These calculated values have been blurred a little, so none is exact

Lu on Hf's site next to N on O's site in monoclinic HfO2 in P21/c was studied in approximate DFT-HSE06 (remark: the host may rearrange around Lu_Hf–N_O(+5); Lu_Hf–N_O(+5) may not be converged; the host may rearrange around Lu_Hf–N_O(+4)), where its transition level (4+/5+) below E<sub>c</sub> equals 5.42 eV.

A pair made of a silicon-on-hafnium antisite and phosphorus substituting for silicon in hafnon (hafnium silicate) was studied in approximate DFT-HSE06, where its donor ionization energy (0/+) equals 2.28 eV.

Li on Zn's site next to N on Se's site in zinc-blende ZnSe in F-43m was studied in approximate DFT-HSE06, where its double acceptor level (2-/-) below E<sub>c</sub> equals 1.19 eV.